Estimates only: a machine-learned model predicted what each named method would give, and no value below is a calculation or measurement. Some random noise has been added.

Question: For a layer of Cu(111) on a substrate of TiN(110) (rock salt structure) with 3.2e14 atoms/cm² of N sandwiched between them (remark: this method has passed no lab check, and failed one on pairs that react), what is the relaxed adhesion energy (work per area to split the interface, minimized over which surface keeps the impurity) in ML-r2SCAN+rVV10? Answer: 2.4 J/m².
Estimated segregation energy for one Mg atom in place of a host Si atom at the Nb2Se/Si(001) interface (remark: an idealized interface) (ML-r2SCAN): about -3.13 eV.
We consider a substitutional As atom at the interface between V3Ge (relaxed from COD 1538974) and Si(111) (remark: an idealized interface), for which the ML-r2SCAN interface segregation energy is about -0.19 eV.
Result for Se on the Si sublattice in the first coordination shell of interstitial Na in SiGe, ML-HSE06 level, neutral complex binding energy: 0.4 eV.
The short answer is that the ML-r2SCAN dopant segregation energy (best interface site relative to the semiconductor interior, negative if the interface is preferred) for one Na atom in an interstitial position at the interface of GdSi (FeB type) on Ge(110) (remark: an idealized interface) is -1.7 eV.
For reference, the ML-HSE06 defect-pair binding energy for the first-neighbour pair formed by the Au-on-Ge substitution and one Mn atom in an interstitial position in SiGe, ordered as zinc blende (the real alloy is random) (remark: all defects neutral) is 1.4 eV.
With ML-HSE06, the defect-defect binding energy for a complex of Ni at a site normally held by Ge and a single Pd atom replacing Si at nearest-neighbour separation in SiGe, ordered as zinc blende (the real alloy is random) (remark: all defects neutral) is 0.8 eV.
Estimated work of separation (relaxed separated slabs minus the joined interface, per unit area, with the impurity on its preferred side) for the Cu(111)/MnP-type NiGe(111) junction incorporating O at a coverage of 0.20 ML (remark: this method has passed no lab check, and failed one on pairs that react) (ML-r2SCAN+rVV10): 1.81 J/m2.
Note on zinc-blende AlAs with the Ag-on-Al substitution sitting right next to substitutional Bi on the As site: pair binding energy (energy of the isolated neutral defects minus that of the neutral pair) with ML-HSE06 is 0.5 eV.
As for Zn substituting for Ge where Y meets Ge(111) (remark: an idealized interface), the segregation energy (best interface site versus semiconductor bulk, negative values favour pile-up) with ML-r2SCAN comes out at -0.7 eV.
Note that the ML-HSE06 total association energy (energy released when the vacancy and all dopants come together, all species neutral) for a complex of one vacancy and two Si and two Se on adjoining lattice sites in Ge is about 4.1 eV.
